# ML estimates (not simulated directly)

ML-r2SCAN with HSE06 band edges run on Ti2N on AlP(110) (remark: this method failed a lab check) finished: E_c − E_F at the interface = 0.64 eV
ML-r2SCAN with HSE06 band edges run on BAs(001) with a NbPtSi overlayer (remark: this method failed a lab check) finished: E_c − E_F at the interface = 1.34 eV